Machine-learning estimates, not calculations

When orthorhombic ScSi (010) deposited on orthorhombic LaRh (010) is calculated with estimated r2SCAN+rVV10, the interfacial work of separation is 1.6 J m⁻². When P63/mmc AlTi4N3(0001) on Pca21 ZrO2(210) is calculated with estimated r2SCAN+rVV10 (remark: this method failed a lab check: work of separation), the interfacial work of separation is 2.4 J m⁻². When tetragonal Cu2ZnSnSe4 (100) deposited on cubic CoCr2O4 (100) is calculated with estimated r2SCAN+rVV10, the interfacial work of separation is 1.3 J m⁻². When Im-3m Li(100) on Fd-3m HfW2(100) is calculated with estimated r2SCAN+rVV10, the interfacial work of separation is 2.5 J m⁻². We ran estimated r2SCAN+rVV10 on hexagonal Re (0001) deposited on hexagonal LaGa2 (10-11) and found that its interfacial work of separation is 3.1 J m⁻². We ran estimated r2SCAN+rVV10 on cubic ZrN (100) deposited on CsCl-type TbMg (100) and found that its interfacial work of separation is 2.2 J m⁻². When F-43m GaSb(110) on P-4m2 Si3Ge(112) [diamond structure (110)] is calculated with estimated r2SCAN+rVV10, the interfacial work of separation is 1.5 J m⁻². When Pm-3m NbRh3(100) on R-3m SrCN2(11-20) is calculated with estimated r2SCAN+rVV10 (remark: this method failed a lab check: work of separation), the interfacial work of separation is 1.2 J m⁻². We ran estimated r2SCAN+rVV10 on P4mm PbTiO3(100) on Pnma BaCu2S2(100) and found that its interfacial work of separation is 1.3 J m⁻². We ran estimated r2SCAN+rVV10 on Pmmn Ag3Sn(001) on I4/m Hf5Te4(110) and found that its interfacial work of separation is 1.1 J m⁻². When C2/m Hf2Te(100) on Pm-3m PdCu3(110) is calculated with estimated r2SCAN+rVV10, the interfacial work of separation is 2.6 J m⁻². We ran estimated r2SCAN+rVV10 on Fm-3m ScS(100) on Pnma Pt3Ge2(101) and found that its interfacial work of separation is 1.8 J m⁻². When orthorhombic AuSn4 (010) deposited on face-centered cubic Pb (111) is calculated with estimated r2SCAN+rVV10, the interfacial work of separation is 1 J m⁻². We ran estimated r2SCAN+rVV10 on hexagonal Hf2S (0001) deposited on InSe (0001) (P63/mmc) (remark: this method failed a lab check: work of separation) and found that its interfacial work of separation is 2.6 J m⁻². When Pm-3m LaZn(100) on P4/mmm MnPt(001) is calculated with estimated r2SCAN+rVV10, the interfacial work of separation is 3.3 J m⁻². We ran estimated r2SCAN+rVV10 on P4/mmm MnPt(101) on I41/amd LuPO4(110) (remark: this method failed a lab check: work of separation) and found that its interfacial work of separation is 0.9 J m⁻². When cubic Nb3Al2C (100) deposited on cubic K2PtCl6 (100) is calculated with estimated r2SCAN+rVV10 (remark: this method failed a lab check: work of separation), the interfacial work of separation is 1.6 J m⁻². We ran estimated r2SCAN+rVV10 on tetragonal Ir3Si (001) deposited on monoclinic HfZrO4 (001) [ferroelectric hafnia (100)] (remark: this method failed a lab check: work of separation) and found that its interfacial work of separation is 1.9 J m⁻². When full-Heusler Co2MnGe (100) deposited on tetragonal Ni3P (100) is calculated with estimated r2SCAN+rVV10, the interfacial work of separation is 4.2 J m⁻². We ran estimated r2SCAN+rVV10 on HfO2 (010) (Pbca) deposited on trigonal CaSb2O6 (10-12) and found that its interfacial work of separation is 1.7 J m⁻². When Pt (111) deposited on RuB2 (210) (ruthenium diboride type) is calculated with estimated r2SCAN+rVV10 (remark: this method has passed no lab check, and failed one on pairs that react), the interfacial work of separation is 4.1 J m⁻². When tetragonal Ta2Se (001) deposited on tetragonal Hf5Te4 (100) is calculated with estimated r2SCAN+rVV10, the interfacial work of separation is 0.3 J m⁻². When cubic KBr (100) deposited on cubic Mg2Si (110) is calculated with estimated r2SCAN+rVV10, the interfacial work of separation is 0.3 J m⁻². When P42/nmc HfO2(001) on Ibam SiS2(010) is calculated with estimated r2SCAN+rVV10, the interfacial work of separation is 0.2 J m⁻². When cubic LuMg (111) deposited on cubic TiIr3 (100) is calculated with estimated r2SCAN+rVV10, the interfacial work of separation is 4.6 J m⁻². When cubic ScAl3 (111) deposited on tetragonal BaCu2O2 (100) is calculated with estimated r2SCAN+rVV10 (remark: this method failed a lab check: work of separation), the interfacial work of separation is 1.6 J m⁻². When CsCl-type VTc (111) deposited on tetragonal Bi2O2Se (103) is calculated with estimated r2SCAN+rVV10 (remark: this method failed a lab check: work of separation), the interfacial work of separation is 2.6 J m⁻². When trigonal PtSe2 (0001) deposited on L12 Ni3Si (111) is calculated with estimated r2SCAN+rVV10, the interfacial work of separation is 1.4 J m⁻². When hexagonal Sm (0001) deposited on TiO2 (101) (I41/amd) is calculated with estimated r2SCAN+rVV10 (remark: this method failed a lab check: work of separation), the interfacial work of separation is 2.5 J m⁻². When orthorhombic RuB2 (100) deposited on hexagonal BaAgP (10-12) is calculated with estimated r2SCAN+rVV10 (remark: this method failed a lab check: work of separation), the interfacial work of separation is 1.9 J m⁻². When P42/mnm Ti2N(110) on Cmcm AgCuS(010) is calculated with estimated r2SCAN+rVV10 (remark: this method failed a lab check: work of separation), the interfacial work of separation is 3.6 J m⁻². When cubic Fe (110) deposited on tetragonal Mo5Si3 (101) is calculated with estimated r2SCAN+rVV10, the interfacial work of separation is 4.8 J m⁻².